O-terminated diamond(111)/Cr3Si interface by ML-DFT-r2SCAN => interface energy -3.74 J/m²
AlGaSb2(110)/LaRh2 interface by ML-DFT-r2SCAN => interface energy -0.18 J/m²
Sc on AlN(0001) by ML-DFT-r2SCAN => interface energy -0.86 J/m²
Cd2SeTe(001)/TiRh3 interface by ML-DFT-r2SCAN => interface energy 0.65 J/m²
4H-SiC(0001)/ScPd interface by ML-DFT-r2SCAN => interface energy 1.49 J/m²
VH2 on Si(001), with segregated Be by ML-DFT-r2SCAN => interface energy 1.09 J/m²
PtGe2 on GaSb(110) by ML-DFT-r2SCAN => interface energy 0.51 J/m²
AlGaN2(0001)/CrB interface by ML-DFT-r2SCAN => interface energy 2.78 J/m²
Pd2Si on InP(001) by ML-DFT-r2SCAN => interface energy 0.89 J/m²
AlP(001)/ZrNi2Ga interface by ML-DFT-r2SCAN => interface energy 0.37 J/m²
β-Ga2O3(-201)/Er5Ga3 interface by ML-DFT-r2SCAN => interface energy -4.82 J/m²
6H-SiC(000-1)/YZn interface by ML-DFT-r2SCAN => interface energy 1.42 J/m²
InGaAs2(110)/TiC interface by ML-DFT-r2SCAN => interface energy 0.75 J/m²
α-Ga2O3(11-20)/NbAu2 interface by ML-DFT-r2SCAN => interface energy -0.62 J/m²
AlAs(001)/ZrRu interface by ML-DFT-r2SCAN => interface energy 0.93 J/m²
MgIr2 on 4H-SiC(0001) by ML-DFT-r2SCAN => interface energy 0.95 J/m²
TiB on 4H-SiC(000-1) by ML-DFT-r2SCAN => interface energy 1.71 J/m²
c-BN(110)/Sr5Si3 interface by ML-DFT-r2SCAN => interface energy 2.95 J/m²
N-terminated diamond(100)/MgB2 interface by ML-DFT-r2SCAN => interface energy 2.04 J/m²
PdGe on BeTe(001) by ML-DFT-r2SCAN => interface energy 0.96 J/m²
Ga2AsP(110)/TiAl3 interface by ML-DFT-r2SCAN => interface energy 0.98 J/m²
YRh5 on CdS(0001) by ML-DFT-r2SCAN => interface energy -0.72 J/m²
c-BN(110)/Hf3Si2 interface by ML-DFT-r2SCAN => interface energy 3.29 J/m²
c-BN(110)/BaGe interface by ML-DFT-r2SCAN => interface energy 3.07 J/m²